- LaLuWO6 (space group P-31c): ML-DFT (r2SCAN) polaron binding energy for electrons 307 meV
- Ta₇Al₉Fe₇Si₇Ru (space group #216): ML-DFT (r2SCAN) polaron binding energy for electrons 16 meV